Surrogate-model predictions

With ML-r²SCAN+U, we obtain for tetragonal PdInSbO6 (No. 102) a ∂Eg/∂p of 28 meV/GPa.
With ML-r²SCAN+U, we obtain for triclinic CaFe4O8 (No. 2) a ∂Eg/∂p of -13 meV/GPa.
With ML-r²SCAN+U, we obtain for rhombohedral TeRuO3 (No. 148) a ∂Eg/∂p of -18 meV/GPa.
Calculations on triclinic Sc3Sb3As2Se12 (No. 1) with ML-r²SCAN+rVV10 yield a ∂Eg/∂p of -46 meV/GPa.
With ML-r2SCAN meta-GGA, we obtain for Ca2MgWO6 (P21/c) a ∂Eg/∂p of 12 meV/GPa.
With ML-r²SCAN+rVV10, we obtain for Cs2PdAs2 (Cmcm) a ∂Eg/∂p of -99 meV/GPa.
With ML-r²SCAN+U, we obtain for CrTiSbO6 (P42nm) a ∂Eg/∂p of -4 meV/GPa.
Calculations on Cs3MoCl6 (P21/c) with ML-r²SCAN+U+rVV10 yield a ∂Eg/∂p of 11 meV/GPa.
Calculations on orthorhombic Ba3H12Rh2 (No. 36) with ML-r2SCAN meta-GGA yield a ∂Eg/∂p of -6 meV/GPa.
Calculations on orthorhombic K2La2Zr2Ag2TeO8 (No. 74) with ML-r2SCAN meta-GGA yield a ∂Eg/∂p of 19 meV/GPa.
Calculations on orthorhombic Ba4GaON3 (No. 61) with ML-r2SCAN meta-GGA yield a ∂Eg/∂p of 14 meV/GPa.
With ML-r²SCAN+rVV10, we obtain for monoclinic La3ZrH18C15O26 (No. 14) a ∂Eg/∂p of -36 meV/GPa.
With ML-r2SCAN meta-GGA, we obtain for La2Si2O7 (P-1) a ∂Eg/∂p of 49 meV/GPa.
With ML-r²SCAN+rVV10, we obtain for monoclinic Si8H5FeNO2S (No. 11) a ∂Eg/∂p of -22 meV/GPa.
With ML-r²SCAN+U, we obtain for monoclinic GeTe(PO4)2 (No. 11) a ∂Eg/∂p of 26 meV/GPa.
Calculations on triclinic Ge4VO8 (No. 1) with ML-r²SCAN+U yield a ∂Eg/∂p of -14 meV/GPa.